At the ML-r2SCAN level, a neutral N vacancy in Fe3CrN4 (space group P-4m2) (N-rich) shows a defect formation energy of 1.36 eV.

At the ML-r2SCAN level, GaZnTi$_8$Si$_{14}$ (space group P$\bar{6}$c2) shows an energy of formation of -0.49 eV/atom.

At the ML-r2SCAN level, the (001) surface of Ca15PoS14 (space group Immm) (from the bulk band edges) shows an ionization energy of 4.02 eV.

At the ML-r2SCAN level, Ag$_3$CsS$_2$ (space group C2/m) shows a mean lattice thermal conductivity with one isotope of each element at 300 K by the Boltzmann equation in r2SCAN of 0.41 W/(m K).

According to ML-r²SCAN+rVV10, SnO monolayer supported on ZrTe$_2$ has a unrelaxed work of separation of 0.21 J/m².

According to ML-RPBE, the TlAuSb(010) surface (space group Pna2$_1$) has an adsorption energy of O by RPBE of 1.29 eV.

According to ML-r2SCAN, ordered Ba$_{1.5}$Sr$_{0.5}$RhAu (space group C2/m) has a plasma frequency of 1.96 eV.

At the ML-r2SCAN level, V$_2$TlAgO$_7$ (space group P2$_1$/c) (remark: without LO-TO splitting) shows a top optical phonon of 949 cm-1.

At the ML-r²SCAN+rVV10 level, SnS monolayer supported on ZrSiTe shows a unrelaxed work of separation of 0.33 J/m².

According to ML-HSE06 + spin-orbit coupling, an In$_x$Ga$_{1-x}$As (x = 0.5625)/In$_{0.375}$Al$_{0.625}$As$_{0.9375}$P$_{0.0625}$ heterostructure grown on InP(001) (remark: this method failed a lab check) has a hole barrier from the first layer into the second of 0.30 eV.

According to ML-r²SCAN with HSE06 band edges, a vacancy on the Br sublattice in Na$_6$NBr$_3$ (space group Ibca) (remark: further charges may be stable) has a transition level above valence band (+1/0) of 1.58 eV.

According to ML-r²SCAN with HSE06 band edges, ScGa on BeTe(110) (remark: this method failed a lab check) has an electron barrier of 1.32 eV.